ML-r²SCAN+rVV10 predicts that Ta26Ge25P49 glass (at.%) (remark: a learned potential made the glass) has a mass per unit volume of 7.5 g/cm3.

ML-r²SCAN+rVV10 gives amorphous Sn44Hf32Mg24 oxide (remark: a learned potential made the glass) a mass per unit volume of 7.0 g/cm3.

ML-r²SCAN+rVV10 predicts that (SnO2)0.714(Ga2O3)0.099(ZnO)0.187 glass (remark: a learned potential made the glass) has a mass per unit volume of 6.3 g/cm3.

ML-r²SCAN+rVV10 gives amorphous B14Ti4Se82 (remark: a learned potential made the glass) a mass per unit volume of 4.0 g/cm3.

ML-r²SCAN+rVV10 predicts that amorphous Si66Na17Mo14Al3 oxide (remark: a learned potential made the glass) has a mass per unit volume of 2.7 g/cm3.

ML-r²SCAN+rVV10 predicts that amorphous Ge81Al13Hf6 oxide (remark: a learned potential made the glass) has a mass per unit volume of 3.9 g/cm3.

ML-r²SCAN+rVV10 predicts that Ge8Sb25Se32S35 glass (at.%) (remark: a learned potential made the glass) has a mass per unit volume of 4.2 g/cm3.

ML-r²SCAN+rVV10 gives (Ga2O3)0.538(GeO2)0.323(WO3)0.138 glass (remark: a learned potential made the glass) a mass per unit volume of 5.1 g/cm3.